ML-r²SCAN+rVV10 predicts that a-Hf24Ge54Se22 (at.%) (remark: a learned potential made the glass) has a dens. of 7.66 g/cm³.
ML-r²SCAN+rVV10 gives a-Al31Ge14Te55 (at.%) (remark: a learned potential made the glass) a dens. of 4.79 g/cm³.
ML-r²SCAN+rVV10 predicts that a-(TeO2)0.61(BaO)0.29(SnO2)0.1 (remark: a learned potential made the glass) has a dens. of 5.40 g/cm³.
ML-r²SCAN+rVV10 predicts that amorphous Sn47In42Al11 oxide (remark: a learned potential made the glass) has a dens. of 6.44 g/cm³.
ML-r²SCAN+rVV10 predicts that amorphous Zr68Pb32 oxide (remark: a learned potential made the glass) has a dens. of 6.37 g/cm³.
ML-r²SCAN gives amorphous Co43B30Al21Sc6 (remark: a learned potential made the glass) a dens. of 5.95 g/cm³.
ML-r²SCAN+rVV10 predicts that a-HfO2–B2O3–MgO (87.7 mol% HfO2, 7 mol% B2O3, 5.3 mol% MgO) (remark: a learned potential made the glass) has a dens. of 8.59 g/cm³.
ML-r²SCAN+rVV10 gives a-(ZnO)0.565(GeO2)0.348(Ga2O3)0.06(Al2O3)0.027 (remark: a learned potential made the glass) a dens. of 4.95 g/cm³.
ML-r²SCAN+rVV10 gives amorphous Zr40Hf26Si23Nb11 oxide (remark: a learned potential made the glass) a dens. of 5.62 g/cm³.
ML-r²SCAN+rVV10 predicts that amorphous Hf64Si28Fe8 oxide (remark: a learned potential made the glass) has a dens. of 7.06 g/cm³.
ML-r²SCAN+rVV10 predicts that a-Hf0.77Al0.23O0.87N0.68 (remark: a learned potential made the glass) has a dens. of 8.84 g/cm³.
ML-r²SCAN+rVV10 gives a-Ba0.7Al0.3O0.46N0.46 (remark: a learned potential made the glass) a dens. of 4.94 g/cm³.
ML-r²SCAN gives Co79Al11B10 metallic glass (at.%) (remark: a learned potential made the glass) a dens. of 7.90 g/cm³.
ML-r²SCAN gives amorphous Ir40Hf40B10C10 (remark: a learned potential made the glass) a dens. of 15.13 g/cm³.
ML-r²SCAN+rVV10 gives a-(Bi2O3)0.345(CaO)0.621(Y2O3)0.034 (remark: a learned potential made the glass) a dens. of 6.13 g/cm³.
ML-r²SCAN+rVV10 gives a-Ga14Ag7Ge39Se40 (at.%) (remark: a learned potential made the glass) a dens. of 5.26 g/cm³.